According to ML-r²SCAN, Co and Nd on each other's sites in NdCo2B2 [P21/c] (charge: 0) has a formation energy of a close antisite pair of 5.95 eV. At the ML-r2SCAN+rVV10 level, Pd3Sn(111) on a RbSmS2(10-14) substrate (remark: this method failed a lab check) shows a work of separation per unit area of 0.95 J/m². At the ML-GGA-PBEsol level, FeAuAl4 intermetallic [P4/mmm, No. 123] shows a bulk modulus of 123 GPa. According to ML-r²SCAN, YPt2 on top of AlGaN2(10-10) has an interface energy per unit area of 0.95 J/m². According to ML-r2SCAN+U, ZnMn2(AsO4)2F2 [P1, No. 1] has an average electron effective mass of 3.0 m0. According to ML-r2SCAN+rVV10, amorphous As28Se27Te24S21 (remark: a learned potential made the glass) has a Young modulus of 15.9 GPa. According to ML-r2SCAN+rVV10, Li2MgSiTe4 [Pc, No. 7] has an αV/3 at 300 K of 10.9 ×10⁻⁶ K⁻¹. According to ML-r2SCAN with HSE06 band edges, Zr2Cu on top of Ge(110) (remark: this method failed a lab check) has a ΦBn of 0.56 eV. At the ML-r²SCAN level, a Pt3W gate on a-Al2O3 (remark: a learned potential made the glass) shows an unrelaxed interfacial separation energy per unit area of 1.47 J/m². According to ML-r²SCAN, the (10-12) surface of LaYRh2Ga2 [P-3m1] has a surface energy γ of 1.11 J/m². At the ML-r2SCAN with HSE06's shift level, Si-B-Mg-O-N glass (cation ratio Si:B:Mg = 66:19:15, N/(N+O) = 0.81) (remark: a learned potential made the glass; this method failed a lab check) shows an estimated Tauc bandgap Eg of 4.62 eV. According to ML-r2SCAN+rVV10 with HSE06 band edges, lithiophosphate-structured Li3PO4(010) covered by Sn(100) has a ΦBn of 4.56 eV. According to ML-r2SCAN+rVV10, the (10-1) face of CsAc3SbAsSe2 [P2/m, No. 10] has a surface energy γ of 0.53 J/m². At the ML-r²SCAN level, a neutral Sc vacancy in TbScGe [Imm2] (Sc-rich) shows a formation energy E_f of 1.60 eV. At the ML-HSE level, B16H14N4O2S [P-1, No. 2] shows an estimated band gap Eg of 4.33 eV. At the ML-r²SCAN level, Y3Sb on amorphous Al2O3 (remark: a learned potential made the glass; this method failed a lab check) shows an effective work function (EWF) of 3.35 eV.